Calculated results with some random noise added

| Formula | Case | Functional | Remark | Result |
|---|---|---|---|---|
| silicon | substitutional gold atom next to a substitutional boron atom | approximate HSE06 hybrid DFT | - | binding energy of the complex (isolated defects minus complex) for Fermi energy at the conduction band edge -0.62 eV |
| corundum aluminum oxide | diffusion of aluminum-site hafnium via aluminum vacancies, q = -2 | approximate r2SCAN meta-GGA | - | migration barrier in the (0 0 1) plane 2.17 eV |
| monoclinic hafnia | oxygen-site sulfur next to hafnium-site tungsten | approximate HSE06 hybrid DFT | S_O–W_Hf(+6) may not be converged; the host may rearrange around S_O–W_Hf(+6); a level of S_O–W_Hf may be missing | binding energy of the complex (isolated defects minus complex) for (S_O-W_Hf)•••••• formed from S_O•••• + W_Hf•• -1.59 eV |